Machine-learning estimates, not calculations

1. Pmmn RuB2(110) on P-4m2 AlGaAs2(112) [zincblende (110)]: estimated r2SCAN+rVV10 (remark: this method failed a lab check: work of separation) work of separation (WoS) 2.08 J/m²
2. Al(001) on Nb-ended Nb2AlC(0001) (211 MAX structure): estimated r2SCAN+rVV10 (remark: this method has passed no lab check, and failed one on pairs that react) interfacial cleavage energy 4.34 J/m²
3. NbAs(103) [I41md]/V3B2(100) [P4/mbm]: estimated r2SCAN+rVV10 work of separation (WoS) 3.6 J/m²
4. PdSi(011) [Pnma]/Cu3Sn(100) [Pmmn]: estimated r2SCAN+rVV10 work of separation (WoS) 2.23 J/m²
5. NiAs(10-10) [P63/mmc]/MoTe2(0001) [P63/mmc]: estimated r2SCAN+rVV10 (remark: this method failed a lab check: work of separation) work of separation (WoS) 0.38 J/m²
6. P63/mmc PdTe(0001) on Cmcm VB(010): estimated r2SCAN+rVV10 work of separation (WoS) 3.62 J/m²
7. P4/mmm MnPt(101) on R-3m Ti5Al2C3(0001): estimated r2SCAN+rVV10 work of separation (WoS) 4.26 J/m²
8. ScAuSn(100) [F-43m]/RuAs2(101) [Pnnm]: estimated r2SCAN+rVV10 work of separation (WoS) 2.29 J/m²
9. Ni(111)–Ni2Si(100) interface: estimated r2SCAN+rVV10 (remark: this method has passed no lab check, and failed one on pairs that react) interfacial cleavage energy 3.96 J/m²
10. LaNi2(111) [Fd-3m]/GeO2(101) [P42/mnm]: estimated r2SCAN+rVV10 (remark: this method failed a lab check: work of separation) work of separation (WoS) 2.74 J/m²
11. R-3m PtCoO2(01-12) on I-42d CuGaSe2(110): estimated r2SCAN+rVV10 (remark: this method failed a lab check: work of separation) work of separation (WoS) 0.78 J/m²
12. MgPd(111) [Pm-3m]/HfSi(001) [Pnma]: estimated r2SCAN+rVV10 work of separation (WoS) 2.99 J/m²
13. R-3m SrSn2As2(0001) on Pm-3n W(111): estimated r2SCAN+rVV10 work of separation (WoS) 2.65 J/m²
14. TaNi2(110) [I4/mmm]/Sm(0001) [P63/mmc]: estimated r2SCAN+rVV10 work of separation (WoS) 3.3 J/m²
15. Hf(0001)–MgTiO3(0001) interface: estimated r2SCAN+rVV10 (remark: this method failed a lab check: a work of adhesion's change between two substrates) interfacial cleavage energy 2.24 J/m²
16. Be(0001) on BaSO4(100) (baryte structure): estimated r2SCAN+rVV10 (remark: this method failed a lab check: a work of adhesion's change between two substrates) interfacial cleavage energy 0.54 J/m²
17. NbGa3(101) [I4/mmm]/Hf3Si2(110) [P4/mbm]: estimated r2SCAN+rVV10 work of separation (WoS) 4.45 J/m²
18. Pt(001)–W-terminated WC(0001) interface: estimated r2SCAN+rVV10 (remark: this method has passed no lab check, and failed one on pairs that react) interfacial cleavage energy 6.02 J/m²
19. LaZn(110) [Pm-3m]/Ca2Nb2O7(110) [Fd-3m]: estimated r2SCAN+rVV10 (remark: this method failed a lab check: work of separation) work of separation (WoS) 1.43 J/m²
20. Pm-3m BaMoO3(100) on P21/m In6S7(101): estimated r2SCAN+rVV10 (remark: this method failed a lab check: work of separation) work of separation (WoS) 1.05 J/m²
21. I4/mcm Ni2B(101) on Fm-3m CaF2(111): estimated r2SCAN+rVV10 (remark: this method failed a lab check: work of separation) work of separation (WoS) 0.77 J/m²
22. Nb2B3(111) [Cmcm]/MoTe2(001) [P21/m]: estimated r2SCAN+rVV10 work of separation (WoS) 1.06 J/m²
23. CuAu(101) [P4/mmm]/Re(0001) [P63/mmc]: estimated r2SCAN+rVV10 work of separation (WoS) 3.71 J/m²
24. Im-3m Mo(110) on P2/c YTaO4(010): estimated r2SCAN+rVV10 (remark: this method failed a lab check: work of separation) work of separation (WoS) 1.49 J/m²